(010) ScV2C2 surface (space group Immm) | ML-DFT-PBEsol | E_vac − E_F 3.82 eV